ML estimates for real and hypothetical materials.

When ZrPd2Hf5 (space group I4/mmm) is calculated with ML-r²SCAN, the free-carrier plasma frequency is 3.68 eV.
We ran ML-r2SCAN+rVV10 on Zn<sub>3</sub>In<sub>2</sub>Ge<sub>3</sub>Sb<sub>3</sub>As<sub>5</sub> (space group I-4m2, No. 119) and found that its hole effective mass m<sub>p</sub>* is 0.248 m₀.
When the cubic ZrRh<sub>3</sub>(110)/cubic BN(111)B contact, lattice match 2 is calculated with ML-r2SCAN+rVV10 with HSE06 band edges (remark: this method failed a lab check), the barrier height Φ<sub>Bn</sub> is 3.76 eV.
We ran ML-r2SCAN+rVV10 with HSE06 band edges on the CoSi<sub>2</sub>(111)/α-In<sub>2</sub>Se<sub>3</sub> monolayer (octahedral In down) contact (remark: this method failed a lab check) and found that its barrier height Φ<sub>Bn</sub> is -0.38 eV.
We ran ML-r2SCAN+rVV10 with HSE06 band edges on Tl(0001) on MgF2(110) (rutile structure) and found that its barrier height Φ<sub>Bn</sub> is 2.09 eV.
We ran ML-HSE06 + spin-orbit coupling on a GaAs/Al<sub>0.25</sub>In<sub>0.75</sub>P heterostructure, pseudomorphic on Ge(001) (remark: this method failed a lab check) and found that its barrier height for holes going from GaAs to In<sub>0.75</sub>Al<sub>0.25</sub>P is 0.51 eV.
We ran ML-LDA on NiSe (space group R-3m) and found that its estimated energy gap is 0.00 eV.
We ran ML-r²SCAN on Gd3Mg4SiGe3 (space group Cmmm) and found that its free-carrier plasma frequency is 2.34 eV.
When amorphous Ge41Te46Se13 is calculated with ML-r2SCAN+rVV10 (remark: a learned potential made the glass), the Young modulus is 24.5 GPa.
When FrCu<sub>3</sub>SeS (space group P3m1, No. 156) is calculated with ML-r2SCAN+rVV10, the electron effective mass m* is 0.46 m₀.
We ran ML-r2SCAN+rVV10 on Ba<sub>2</sub>SeF<sub>2</sub> (space group I4/mmm, No. 139) and found that its B<sub>0</sub> is 49.8 GPa.
We ran ML-r²SCAN on Ba6In2O8(O2) (space group I4/m) (temperature: 300) and found that its Tr(κ<sub>L</sub>)/3 of the isotopically pure material at 300 K (BTE, r2SCAN functional) is 1.20 W/(m·K).
We ran ML-HSE06 on Cs<sub>5</sub>HgWI<sub>4</sub>Cl<sub>7</sub> (space group P1, No. 1) and found that its ε<sub>∞</sub> is 3.13.
We ran ML-r2SCAN+rVV10 on amorphous germanium-selenium-sulfur (31 at.% Ge, 39 at.% Se and 30 at.% S) (remark: a learned potential made the glass) and found that its energy of formation from the elements is -0.21 eV atom⁻¹.
We ran ML-r²SCAN on largely disordered MgNi in contact with amorphous ZrO<sub>2</sub> (remark: a learned potential made the glass; this method failed a lab check) and found that its effective gate work function φ<sub>m</sub>,eff is 3.59 eV.
We ran ML-r2SCAN+U on Mg<sub>2</sub>(CO<sub>3</sub>)F<sub>2</sub> (space group C2/c, No. 15) and found that its electron effective mass m* is 0.76 m₀.
When the (001) face of PdTe<sub>4</sub> (space group P2/m, No. 10) is calculated with ML-r2SCAN+rVV10, the electron work function is 4.81 eV.
We ran ML-r²SCAN on amorphous Sb63Ta37 oxide (remark: a learned potential made the glass) and found that its static k value is 17.9.
We ran ML-HSE06 + spin-orbit coupling on Zn0.25Cd0.75Se/Al0.625Ga0.375P0.0625Sb0.9375 on InP(001) (remark: this method failed a lab check) and found that its barrier height for holes going from Zn<sub>0.25</sub>Cd<sub>0.75</sub>Se to Al<sub>0.625</sub>Ga<sub>0.375</sub>P<sub>0.0625</sub>Sb<sub>0.9375</sub> is -1.41 eV.
When amorphous Zr69Co31 oxide is calculated with ML-r2SCAN+rVV10 (remark: a learned potential made the glass), the density is 5.55 g cm⁻³.
We ran an ML model of the study of adsorption in HSE06+D4 (starting from r2SCAN+rVV10's structures) on the (10-14) face of Mg<sub>2</sub>Ti<sub>3</sub>N<sub>2</sub> (space group P6<sub>3</sub>/mmc, No. 194) and found that its energy of adsorption of CO from the D4-corrected HSE06 hybrid functional is -2.98 eV.
We ran ML-r²SCAN on Al<sub>3</sub>Zn<sub>15</sub>Ag<sub>2</sub>Ge (space group P1, No. 1) and found that its B<sub>0</sub> is 84 GPa.
We ran ML-r2SCAN+rVV10 on amorphous N78Ta22 oxide (remark: a learned potential made the glass) and found that its energy of formation from the elements is -1.60 eV atom⁻¹.
We ran ML-r2SCAN+rVV10 with HSE06 band edges on Nb(110) on SnO(001) (litharge structure) and found that its barrier height Φ<sub>Bn</sub> is -0.16 eV.